Estimates for ideal, clean interfaces

Fm$\bar{3}$m CoSi$_2$ (110)/P6$_3$/mmc Ti (0001) interface by surrogate r2SCAN+rVV10 -> work of interfacial separation 4.96 J m⁻²
F-43m GaP(100) on P4/nmm BiOF(001) by surrogate r2SCAN+rVV10 -> work of interfacial separation 0.68 J m⁻²
Cmcm ScGe$_2$ (021)/Fm$\bar{3}$m Rh (100) interface by surrogate r2SCAN+rVV10 -> work of interfacial separation 4.42 J m⁻²
Pm$\bar{3}$m HfIr$_3$ (100)/P2$_1$/m TaSe$_3$ (001) interface by surrogate r2SCAN+rVV10 -> work of interfacial separation 2.48 J m⁻²
P6$_3$mc Ru$_7$B$_3$ (10$\bar{1}$0)/R$\bar{3}$m Y$_2$C (10$\bar{1}$4) interface by surrogate r2SCAN+rVV10 -> work of interfacial separation 3.82 J m⁻²
Fm-3m TbTe(100) on P21/c XeF3(11-1) by surrogate r2SCAN+rVV10 (remark: this method failed a lab check: work of separation) -> work of interfacial separation 4.99 J m⁻²
P6$_3$/mmc PtSn (10$\bar{1}$0)/R$\bar{3}$m RbLuSe$_2$ (0001) interface by surrogate r2SCAN+rVV10 (remark: this method failed a lab check: work of separation) -> work of interfacial separation 0.41 J m⁻²
P2$_1$3 RhSi (111)/Fd$\bar{3}$m ScNi$_2$ (100) interface by surrogate r2SCAN+rVV10 -> work of interfacial separation 4.22 J m⁻²
Pnma PtSi (101)/Pm$\bar{3}$m LuPd (110) interface by surrogate r2SCAN+rVV10 -> work of interfacial separation 2.99 J m⁻²
P6$_3$/mmc Lu (0001)/P4/mmm NbRu (101) interface by surrogate r2SCAN+rVV10 -> work of interfacial separation 3.84 J m⁻²
Fm$\bar{3}$m NbN (100)/P4$_1$32 Ta$_3$Al$_2$C (100) interface by surrogate r2SCAN+rVV10 -> work of interfacial separation 3.76 J m⁻²
MgTiO$_3$ (0001)–Ni (001) interface by surrogate r2SCAN+rVV10 (remark: this method failed a lab check: a work of adhesion's change between two substrates) -> work of separation (WoS) 0.98 J m⁻²
Fm$\bar{3}$m Rh (110)/R$\bar{3}$m KYS$_2$ (10$\bar{1}$4) interface by surrogate r2SCAN+rVV10 (remark: this method failed a lab check: work of separation) -> work of interfacial separation 1.52 J m⁻²
NbC (001)–Ni (111) interface by surrogate r2SCAN+rVV10 (remark: this method has passed no lab check, and failed one on pairs that react) -> work of separation (WoS) 3.14 J m⁻²
Fm$\bar{3}$m Co (110)/R$\bar{3}$c Ti$_2$O$_3$ (11$\bar{2}$0) interface by surrogate r2SCAN+rVV10 -> work of interfacial separation 2.75 J m⁻²
Cmc2$_1$ BaMgF$_4$ (010)/F$\bar{4}$3m BeSe (110) interface by surrogate r2SCAN+rVV10 -> work of interfacial separation 0.42 J m⁻²